Machine-learning estimates, not calculations

formula  space group  system  theory  remark  result
m-ZrO2  -  Cu at a site normally held by Zr as a nearest neighbour of C occupying one O site  surrogate HSE06  shallow levels aren't counted  -1/-2 level below the conduction band minimum 1.3 eV
wurtzite GaN  P63mc  C replacing a Ga atom next to a Ta atom occupying a Ga site  surrogate HSE06  shallow levels aren't counted  transition level below conduction band (+3/+2) 1.05 eV
4H-SiC  -  one Co atom in place of a host C atom with the Sc-on-Si substitution as its nearest neighbour  surrogate HSE06  shallow levels aren't counted  transition level below conduction band (-1/-2) 0.48 eV
α-Al2O3  R-3c  Ba on Al's site next to a vacancy of O  estimated HSE06  shallow levels aren't counted  transition level below conduction band (-1/-2) 0.25 eV